# Predictions of a model fitted to DFT (not calculations)

We ran ML-r²SCAN on K3Ta3Si2S13 (space group P-62m) and found that its hole mass is 3.0 m_e.